Neural-network predictions for real and hypothetical materials

According to ML-r2SCAN, CaLaPd (Cmcm) has a bulk/shear modulus ratio of 2.36.

At the ML-r2SCAN level, AgGaGe2O6 (C2/c) shows a bulk/shear modulus ratio of 2.62.

According to ML-r2SCAN+rVV10, YSn2Se4 (I-42d) has a bulk/shear modulus ratio of 2.41.

According to ML-r2SCAN, Ir4SnBi12 (Im-3) has a bulk/shear modulus ratio of 2.22.

At the ML-r2SCAN+rVV10 level, BaRuTaSb (Cmcm) shows a bulk/shear modulus ratio of 2.26.

At the ML-r2SCAN level, CaYPd8B2 (P6/mmm) shows a bulk/shear modulus ratio of 2.56.

According to ML-r2SCAN, Rh2Ge (P-62m) has a bulk/shear modulus ratio of 3.48.

According to ML-r2SCAN, CaGa2Pt2 (P-3m1) has a bulk/shear modulus ratio of 3.26.